These calculated values have been blurred a little, so none is exact

With approximate HSE06, we obtain for the (Y_Al–C_Al) defect complex in alpha-Al2O3 a (+2/+1) defect level above the top of the valence band of 0.94 eV.
Calculations on Ti migration by the interstitial mechanism in ZnS (F-43m) (zinc-blende, charge +2, unpaired electrons: 2) with approximate HSE06 yield a 3D migration barrier of 2.06 eV.